Estimated by a model fitted to DFT

Q: What does ML-predicted HSE06 give for a C atom occupying a Si site beside substitutional Au on the Si sublattice in β-SiC (remark: shallow levels aren't counted)?
A: The ε(-1/-2) referenced to the valence band edge is 1.72 eV.

Q: What does ML-predicted HSE06 give for Sb on Be's site next to interstitial F in wurtzite BeO (remark: shallow levels aren't counted)?
A: The 0/-2 level relative to the VBM is 7.29 eV.

Q: What does surrogate HSE06 give for La on the Hf site paired with a Be atom at an interstitial site in baddeleyite-type HfO2 (remark: shallow levels aren't counted)?
A: The (+1/-1) level measured from the valence band maximum is 4.53 eV.

Task: estimate the ML-HSE06 result for Fe at a site normally held by Al and Sb at a site normally held by Al on neighbouring sites in theta-Al2O3 (remark: shallow levels aren't counted).
Answer: transition level above valence band (+1/0) 4.15 eV

Q: What does ML-HSE06 give for a nearest-neighbor pair of substitutional Sb on the Al sublattice and Ge on the Al site in rhombohedral LaAlO3 (remark: shallow levels aren't counted)?
A: The +3/+1 thermodynamic level (from VBM) is 3.67 eV.

Q: What does ML-predicted HSE06 give for substitutional C on the O sublattice next to a Ni interstitial in bixbyite In2O3 (remark: shallow levels aren't counted)?
A: The +7/+6 level, VBM-referenced is 0.52 eV.

Task: estimate the ML-estimated HSE06 result for Ga on Si's site next to interstitial H in β-Si3N4 in P63/m (remark: shallow levels aren't counted).
Answer: (0/-2) level measured from the valence band maximum 4.04 eV

Q: What does surrogate HSE06 give for beryllium at a scandium site paired with a V_Sc vacancy in cubic Sc2O3 (remark: shallow levels aren't counted)?
A: The (-2/-4) level measured from the valence band maximum is 2.28 eV.

Q: What does ML-predicted HSE06 give for the As_S-Se_S complex in 2H-WS2 (remark: shallow levels aren't counted)?
A: The thermodynamic 0/-1 level above the valence band is 0.28 eV.

Q: What does ML-predicted HSE06 give for a vacancy of Zr next to a vacancy of Zr in monoclinic ZrO2 (remark: shallow levels aren't counted)?
A: The ε(-2/-3) referenced to the valence band edge is 2.15 eV.

Q: What does ML-predicted HSE06 give for a W_Ga substitution next to the As vacancy in zinc-blende GaAs (remark: shallow levels aren't counted)?
A: The position of the 0/-1 level above the VBM is 1.06 eV.

Task: estimate the ML-HSE06 result for Fe occupying one In site paired with a single Si atom replacing In at nearest-neighbour distance in InGaZnO4 in P2/m (an ordered alloy) (remark: shallow levels aren't counted).
Answer: transition level for +1/0 relative to the VBM 2.23 eV

Task: estimate the ML-HSE06 result for a complex of In replacing a Zr atom and Y in place of one Hf atom in HfZrO4 in Pc (an ordered alloy) (remark: shallow levels aren't counted).
Answer: E(+1/0) − E_VBM 0.51 eV

Q: What does ML-HSE06 give for B on Si's site next to O on Si's site in alpha-quartz SiO2 in P3221 (remark: shallow levels aren't counted)?
A: The (-2/-3) level measured from the valence band maximum is 6.32 eV.

Task: estimate the surrogate HSE06 result for Ga at a Si site next to Se replacing a Si atom in silicon (remark: shallow levels aren't counted).
Answer: ε(+1/0) above the valence band maximum 0.97 eV

Task: estimate the ML-predicted HSE06 result for As on N's site next to S on N's site in w-AlN (remark: shallow levels aren't counted).
Answer: transition level for +1/0 relative to the VBM 5.19 eV

Task: estimate the ML-HSE06 result for Sc replacing a Hf atom paired with a Zr atom occupying a Si site in hafnon, HfSiO4 (remark: shallow levels aren't counted).
Answer: transition level for -2/-3 relative to the VBM 7.08 eV

Task: estimate the ML-estimated HSE06 result for Si on N's site next to a vacancy of Ga in hexagonal GaN (remark: shallow levels aren't counted).
Answer: transition level above valence band (+5/+4) 0.03 eV

Task: estimate the surrogate HSE06 result for Na on Ti's site next to Sb on Ti's site in tetragonal SrTiO3 (remark: shallow levels aren't counted).
Answer: ε(0/-2) above the valence band maximum 1.06 eV

Q: What does estimated HSE06 give for the nearest-neighbour pair of an interstitial Co atom and Na at a site normally held by Zn in wurtzite ZnO in P63mc (remark: shallow levels aren't counted)?
A: The transition level above valence band (+2/+1) is 0.81 eV.

Task: estimate the ML-HSE06 result for As on O's site next to Ta on Ti's site in rutile TiO2 (remark: shallow levels aren't counted).
Answer: transition level above valence band (+2/0) 1.91 eV

Q: What does ML-estimated HSE06 give for a H interstitial beside Na at a Ga site in zinc-blende GaP in F-43m (remark: shallow levels aren't counted)?
A: The position of the 0/-1 level above the VBM is 0.22 eV.

Q: What does ML-HSE06 give for a single Mn interstitial in the first coordination shell of Zn occupying one Y site in cubic Y2O3 in Ia-3 (remark: shallow levels aren't counted)?
A: The -2/-3 ionization level above the VBM is 5.48 eV.

Q: What does ML-HSE06 give for a vacancy on the B sublattice as a nearest neighbour of In at a site normally held by B in bulk hexagonal BN (remark: shallow levels aren't counted)?
A: The thermodynamic charge transition level (-1/-2) from the valence band is 3.76 eV.